Estimated by a model fitted to DFT

{"formula": "monoclinic ZrO₂", "case": "magnesium-on-zirconium substitution adjacent to a barium-on-zirconium substitution (Mg_Zr–Ba_Zr)", "xc": "surrogate HSE06", "remark": "shallow levels aren't counted", "trap depth E_c − E_t (2-/4-) [eV]": 2.73}